Rough figures, taken from calculations and perturbed at random

| Formula | Space group | Case | Method | Remark | Result |
|---|---|---|---|---|---|
| beta-Ga2O3 | C2/m | substitutional sulfur on the oxygen sublattice next to a gallium vacancy | approximate HSE06 | S_O–v_Ga(+5) may not be converged; S_O–v_Ga(+3) can rearrange into a lower defect; S_O–v_Ga can rearrange into a lower defect | ε(+5/+3) above the valence band maximum 1.19 eV |
| polar orthorhombic HfO2 | - | vacant Hf site adjacent to Zr substituting for Hf | approximate HSE06 | the host may rearrange around Zr_Hf–v_Hf(-1); Zr_Hf–v_Hf can rearrange into a lower defect | thermodynamic charge transition level (-1/-2) from the valence band 1.48 eV |
| alpha-quartz SiO2 | P3221 | 1NN complex of a single C atom replacing O with one Mg atom in place of a host Si atom | approximate HSE06 | - | energy of the -1/-2 transition above the valence band top 5.94 eV |
| m-ZrO2 | - | complex of C on the O sublattice and one C atom in place of a host O atom at nearest-neighbour separation | approximate HSE06 | C_O–C_O(+8) has rearranged away from the named sites; C_O–C_O(+8) may not be converged; C_O–C_O(+6) may not be converged; a level of C_O–C_O may be missing | +8/+6 charge-state transition energy above the VBM 1.46 eV |
| wurtzite AlN | - | one Ca atom in place of a host Al atom and the B_Al substitutional defect on neighbouring sites | approximate HSE06 | - | ε(0/-1) above the valence band maximum 1.47 eV |
| α-Al2O3 | - | 1NN complex of Ge at a site normally held by Al with the H interstitial | approximate HSE06 | - | transition level for +2/0 relative to the VBM 4.65 eV |
| 3C-SiC | - | complex of the H interstitial and B at a site normally held by C at nearest-neighbour separation | approximate HSE06 | - | transition level above valence band (+1/0) -0.51 eV |